Surrogate-model predictions

compound & method & remark & work of separation [J/m²] \\
\hline
P6$_{3}$/m Nb$_{3}$Se$_{4}$ (10$\bar{1}$0)/Pnma Sb$_{2}$Se$_{3}$ (100) & ML-predicted r2SCAN+rVV10 & this method failed a lab check: work of separation & 0.9 \\